In monoclinic ZnGeO₃ (zinc metagermanate) (space group C2/c), ML-estimated bulk modulus B is 105 GPa.